Formula & Symmetry & Case & Method & κ$_{lat}$ (grain size 100 nm) [W/m·K] \\
\hline
Bi3AsS3 & Cm & at 300 K & ML-r²SCAN+rVV10 & 1.12 \\